ML estimates for materials that may not exist (not first-principles results):

Q: What does ML-DFT (r2SCAN) give for trigonal Sr$_{9}$Cr$_{3}$O$_{2}$ (strontium chromium oxide) [P$\bar{3}$m1]?
A: The E$_{coh}$ is 3.00 eV atom⁻¹.

Task: estimate the ML-r²SCAN+rVV10 result for AlOF [Pnma].
Answer: E$_{coh}$ 5.96 eV atom⁻¹

Task: estimate the ML-DFT (r2SCAN) result for tetragonal BaY$_{2}$CuTe$_{5}$ (barium yttrium copper telluride) [I4/mcm].
Answer: E$_{coh}$ 4.18 eV atom⁻¹

Q: What does ML-DFT (r2SCAN) give for cubic magnesium germanide [Fm$\bar{3}$m]?
A: The E$_{coh}$ is 2.78 eV atom⁻¹.